Compound	Symmetry	Case	Functional	Formation energy of a close antisite pair [eV]
TaSi₂ (tantalum disilicide)	P6₄22	Si_Ta–Ta_Si double antisite, charge: 0	ML-r²SCAN	4.9
MoPtC	Pnma	Mo_Pt–Pt_Mo double antisite, charge: 0	ML-r²SCAN	2.7